amorphous La57Si34Al9 oxynitride with 31% N; ML-DFT (r2SCAN) (remark: a learned potential made the glass); energy of formation -2.77 eV/atom
amorphous Ge26S61Te13; ML-r2SCAN+D3 (remark: a learned potential made the glass); energy of formation -0.18 eV/atom
amorphous Te0.84Ge0.11Si0.05; ML-r2SCAN+D3 (remark: a learned potential made the glass); energy of formation 0.09 eV/atom
amorphous silicon lanthanum yttrium oxynitride (Si0.66La0.22Y0.12O1.594N0.158); ML-DFT (r2SCAN) (remark: a learned potential made the glass); energy of formation -3.02 eV/atom
amorphous Ga18Ge10Se36Te36; ML-r2SCAN+D3 (remark: a learned potential made the glass); energy of formation -0.21 eV/atom
amorphous Se0.39Si0.31As0.3; ML-r2SCAN+D3 (remark: a learned potential made the glass); energy of formation -0.17 eV/atom
amorphous As0.45Ge0.26Te0.19Se0.1; ML-r2SCAN+D3 (remark: a learned potential made the glass); energy of formation 0.06 eV/atom
amorphous As23Ga11Te66; ML-r2SCAN+D3 (remark: a learned potential made the glass); energy of formation 0.01 eV/atom
amorphous Si0.48Te0.34La0.09Se0.09; ML-r2SCAN+D3 (remark: a learned potential made the glass); energy of formation -0.23 eV/atom
amorphous Sb11Ge14Se71Te4; ML-r2SCAN+D3 (remark: a learned potential made the glass); energy of formation -0.09 eV/atom
amorphous silicon tantalum yttrium oxynitride (Si0.42Ta0.36Y0.22O1.035N0.69); ML-DFT (r2SCAN) (remark: a learned potential made the glass); energy of formation -2.30 eV/atom
amorphous Ge0.45Si0.27Se0.19S0.09; ML-r2SCAN+D3 (remark: a learned potential made the glass); energy of formation -0.12 eV/atom